scandium oxyiodide in Pmmn by ML-r2SCAN+rVV10 → incompressibility 35.2 GPa
Cs6Cr6P2I4Br7 in C2221, (001) surface plane by ML-r2SCAN+rVV10 → surface energy per unit area 0.22 J/m²
amorphous Ta71Y29 oxynitride with 20% N by ML-r2SCAN with HSE06's shift (remark: a learned potential made the glass; this method failed a lab check) → estimated E_g (Tauc) 3.81 eV
elemental tin in Fd-3m, isolated Mn solute atom by ML-DFT (r2SCAN) → enthalpy of solution from the pure element 1.18 eV
Ba2SiS8O28 in P21/c by ML-DFT (r2SCAN) → effective hole mass 25.6 m_e
I41/a SrWO4(112) on I4/mmm Bi2O2Te(101) by ML-r2SCAN+rVV10 with HSE06 band edges → valence band offset E_v(film) − E_v(substrate) -3.91 eV
ScZr4Te8 in C2/m by ML-r2SCAN, quasi-harmonic to first order → r2SCAN-calculated average linear thermal expansivity at room temperature 12.9 ppm/K
Al(111) on NaF(001) (rock salt structure) by ML-r2SCAN+rVV10 (remark: this method failed a lab check) → separation work 0.30 J/m²